Rough figures, taken from calculations and perturbed at random.

With the approximate HSE functional, the complex binding energy (isolated defects minus complex) for neutral defects for carbon substituting for aluminum next to calcium substituting for aluminum (CAl–CaAl) in alpha-Al₂O₃ (R3̄c, rhombohedral) works out to about 5.2 eV.
With approximate r²SCAN, the (0 0 1) in-plane migration barrier for interstitial tantalum (Taᵢ) diffusion in rutile SnO₂ (charge state +3) (remark: At the lowest form or the saddle a carrier is only weakly bound, and spreads over much of the supercell) is about 1.69 eV.
For reference, the approximate r²SCAN (Ansatz, on a learned potential's structure, mesh ang: 32) segregation energy per point defect for the C-decorated (101̄2) grain boundary of Ru (interstitial site no. 2) is about -0.97 eV.
Approximate HSE | Te on As's site next to interstitial H in zinc-blende AlAs (F-43m) | complex binding energy (isolated defects minus complex) for neutral defects | about 3.36 eV
Turning to Li in Ag at 500 K, the approximate r²SCAN free energy change per solute atom on segregation from the bulk to grain boundaries amounts to about 0.0 eV.
Approximate HSE06 + spin-orbit coupling predicts the valence-band edge of InP₀.₈₇₅Sb₀.₁₂₅ above that of GaP₀.₃₇₅Sb₀.₆₂₅ for InP0.875Sb0.125/GaP0.375Sb0.625 on InP(001) to be about -0.4 eV.
